| Crystal | Space group | System | Functional | Remark | Result |
|---|---|---|---|---|---|
| Ca6Ge3Se4S8 | No. 40 | - | ML-r²SCAN and r²SCAN+rVV10 | - | ε(0) 13.4 |
| Ba2IrO4 | P-62m | neutral O vacancy, O-rich | ML-r2SCAN | - | defect formation energy 3.20 eV |
| Tl2BeF4(001) (Pnma) grown on LaSF(101) (P4/nmm), fit 2 | - | - | ML-r²SCAN+rVV10 | this method failed a lab check | separation work 0.78 J/m² |
| RbNa2PO4 | No. 121 | - | ML-r2SCAN | - | ΔHf -2.34 eV per atom |